TbY2Ti3O9F3 (P21/c, monoclinic)
functional: ML-r²SCAN
m_h: 4 mₑ

NaLa3GeS7 (P63, hexagonal)
functional: ML-r²SCAN
m_h: 1.6 mₑ

Zr3TiF16 (C2/c)
functional: ML-r²SCAN+U+rVV10
m_h: 14 mₑ

CaBi2ZrS6 (P2/c, monoclinic)
functional: ML-r²SCAN+rVV10, averaged at 300 K
avg. m_h*: 0.8 mₑ

As2TeSe2 (Pmn21, orthorhombic)
functional: ML-r²SCAN+D4, without spin-orbit coupling, averaged at 300 K, over all directions
avg. m_h*: 0.5 mₑ

Tl3VSeO3 (R3m, rhombohedral)
functional: ML-r²SCAN+rVV10
m_h: 1.0 mₑ

CaTiO3 (P21/c, monoclinic)
functional: ML-r²SCAN
m_h: 5 mₑ

Cs4BaCl6 (R-3c)
functional: ML-r²SCAN+rVV10
m_h: 11 mₑ

K2CaSnCl6 (P21/c, monoclinic)
functional: ML-r²SCAN+rVV10
m_h: 3.0 mₑ

Er2HfSeS4 (Pnma, orthorhombic)
functional: ML-r²SCAN
m_h: 0.6 mₑ

KLa5S8 (Pm-3n, cubic)
functional: ML-r²SCAN+rVV10
m_h: 1.2 mₑ

Bi2Tl2TiO4S2 (I4/mmm, tetragonal)
functional: ML-r²SCAN
m_h: 0.7 mₑ

Sr2EuI6 (C2/m, monoclinic)
functional: ML-r²SCAN+rVV10
m_h: 34 mₑ

Rb2Ga2H2SeCl4 (Cmc21, orthorhombic)
functional: ML-r²SCAN
m_h: 4 mₑ

ZnCdSb2Se2ICl (Pnma, orthorhombic)
functional: ML-r²SCAN+rVV10
m_h: 0.8 mₑ

Cs2Ni(H2Y2O7)2·2H2O (P-1, triclinic)
functional: ML-r²SCAN+U
m_h: 9 mₑ

Ca4La2Hf2Se4S7 (C2/c, monoclinic)
functional: ML-r²SCAN+rVV10
m_h: 1.0 mₑ

NaLi5Zn3S6 (P31m, trigonal)
functional: ML-r²SCAN+rVV10
m_h: 1.2 mₑ

Ag8PtO6 (R-3, rhombohedral)
functional: ML-r²SCAN
m_h: 2.3 mₑ

NaSn(HPO4)(H2PO4)·H2O (P-1, triclinic)
functional: ML-r²SCAN
m_h: 6 mₑ

Pb2AcPaS6 (R3, rhombohedral)
functional: ML-r²SCAN+rVV10
m_h: 1.6 mₑ

GaTiSbO6 (Fdd2)
functional: ML-r²SCAN+rVV10
m_h: 2.2 mₑ

TlCuZrSe3 (Cmcm, orthorhombic)
functional: ML-r²SCAN
m_h: 0.5 mₑ

K3TbGe3O8(OH)2 (Pnma)
functional: ML-r²SCAN
m_h: 15 mₑ

TcTi3O8 (R-3m, rhombohedral)
functional: ML-r²SCAN+rVV10
m_h: 3.2 mₑ

Sr2NAt (R-3m)
functional: ML-r²SCAN
m_h: 8 mₑ

Zr3Pd4Sb4 (I-42m, tetragonal)
functional: ML-r²SCAN+rVV10
m_h: 0.7 mₑ

Sr2Cr2O7 (C2/m, monoclinic)
functional: ML-r²SCAN+U
m_h: 6 mₑ

RbIn(SeO4)2 (C2/m, monoclinic)
functional: ML-r²SCAN
m_h: 4 mₑ

Sr2LaAlO5 (Ima2)
functional: ML-r²SCAN
m_h: 1.6 mₑ

Ba2MgAu3F16 (Amm2, orthorhombic)
functional: ML-r²SCAN
m_h: 21 mₑ

Ca3MgBr8 (R-3m, rhombohedral)
functional: ML-r²SCAN+rVV10
m_h: 1.6 mₑ